the Pt2Si/Ge(111) interface was studied in ML-r2SCAN meta-GGA, where its interfacial energy γ equals 0.49 J m-2.